Estimates, from a fitted model

# ML-estimated bulk modulus [GPa]; ML-estimated volume per atom V₀ [Å³]; ML-estimated formation enthalpy [eV atom⁻¹]; ML-estimated room-temperature thermal conductivity [W/m·K]; ML-estimated melting point T_m [K]
tetragonal Fe3P0.7S0.3 [#82], 160 11.8 -0.31 3.01 1327
LaRu4Te10.8S1.2, 90 24 -0.55 1.89 1433
H2 I5 O7 P1, 19 19.9 -0.84 1.18 535
Se3 Sn1 Sr1, 42 27 -1.18 0.69 1100
Ba0.97Fe0.03O [Fm-3m], 76 21 -2.82 1.59 1993
GeTa2, 210 16.7 -0.38 13.6 2531
cubic Nb0.85CoSb0.9Al0.1 [#216], 160 17.3 -0.36 5.8 1670
P0.3Si0.7, 69 19.0 -0.15 18.0 1348
Ti9Ni11, 160 13.4 -0.37 7.4 1379
Fe1 Ga1 Pr1, 71 20 -0.40 3.75 1240
Cu1 Nb2 S6, 55 19.2 -0.90 4.39 1310
Ba2 In1 N4 Ta1, 90 18.2 -0.99 2.75 1813
Fe2.925Ni0.081Mg0.069Al1.9Si2.91Ti0.09O12, 180 9.6 -2.73 4.09 1707
Ba0.94Sr0.06FeO2.5, 110 15.1 -2.40 3.25 1793
Ir0.65Ru0.35, 340 13.9 -0.02 114 2557
Br3 Cs1, 7.3 38 -1.11 0.390 516
EuIr6, 240 16.5 -0.20 28.9 2407
Ca2SmFeH9, 56 10.2 -0.57 2.54 1222
Bi2 In4 O9, 120 13.8 -1.66 2.92 1613
Fe0.86Ni0.14, 150 11.9 0.00 67 1591
Ce1 In5 Ni1, 74 23 -0.40 32.7 1237
tetragonal Co0.1Mn2.9Se4 [#141], 42 21 -0.66 1.45 1168
Ag1 Se1, 41 23 -0.10 2.35 867
TbMg1.9Ge0.1, 46 26 -0.20 6.2 1077